Estimates, from a fitted model

# ML-estimated band gap [eV]; ML-estimated formation enthalpy [eV/atom]; ML-estimated bulk modulus [GPa]; ML-estimated tensile modulus [GPa]; ML-estimated rigidity modulus [GPa]
AgInGeS4: 2.6, -0.54, 36.7, 44.3, 16.7
CeYO3: 3.0, -3.89, 141, 168, 63
Ni0.97Zn0.03O: 3.8, -1.26, 191, 228, 90
YScSbClO4: 3.2, -2.92, 75, 87, 33.5
CaCd2Sb1.8P0.2 (P-3m1): 0.58, -0.53, 46.5, 56, 22.3
Y2Mn2Se2O3 (I4/mmm): 1.7, -2.50, 80, 106, 42.0
Sn(SO4)2 (tin(IV) sulfate): 5.0, -1.52, 35.9, 62, 25.6
SnSbAsS4: 1.6, -0.34, 25.9, 38.3, 16.2
AlO0.9F0.1: 3.7, -2.83, 150, 190, 76
Cu1.92Zn0.735Cd0.245Ge0.18Si0.85Se4: 1.9, -0.49, 72, 72, 27.2
BiSI0.97Cl0.03: 1.6, -0.41, 23.6, 31.0, 12.5
Bi2Mn(SeS3)4: 1.4, -0.21, 22.1, 29.8, 11.9
V0.2Co0.8O2: 1.0, -1.36, 104, 126, 47.2
Ga2SnSe6Pb: 1.7, -0.59, 30.9, 41.2, 15.7
SnPdAg2Se4: 0.76, -0.28, 43.4, 36.1, 13.1
In2GdO4I: 2.8, -2.29, 88, 94, 36.8
Sr1.6Ba0.4TcO4: 1.4, -2.66, 120, 159, 64
Mg3Sb0.9Bi1.1: 0.15, -0.41, 41.7, 38.7, 15.0
TmHgSe3Cu (Cmcm): 1.5, -0.99, 52, 56, 21.5
Lu2Te4SO14: 4.2, -1.94, 47.7, 66, 26.4
WSeO (P63/mmc): 1.5, -1.27, 80, 130, 53
Mo0.8S0.2O2: 2.0, -1.84, 40.6, 63, 25.4
Bi2S1.2Te1.8 (R-3m): 0.25, -0.23, 39.4, 48.8, 19.4
CuGa0.9In0.1Se2: 1.6, -0.57, 65, 75, 28.5